Calculated results with some random noise added

We ran approximate HSE06 on a single N atom replacing O directly beside the Al vacancy in θ-Al2O3 (remark: N_O–v_Al can rearrange into a lower defect) and found that its binding energy (attraction positive) for N_O(+1) + v_Al(-1) → N_O–v_Al(0) is 3.02 eV. When a complex of N at a site normally held by O and an interstitial Cu atom at nearest-neighbour separation in monoclinic HfO2 (P21/c) is calculated with approximate HSE06, the binding energy (positive if they attract) (N_O(+2) + Cu_i(+2) → N_O–Cu_i(+4)) is -0.54 eV.